Machine-learning estimates, not calculations

estimated HSE06 gives C on O's site next to Cd on Hf's site in monoclinic HfO2 (space group P21/c) (remark: shallow levels aren't counted) a (+2/+4) transition level above the valence band of 2.28 eV.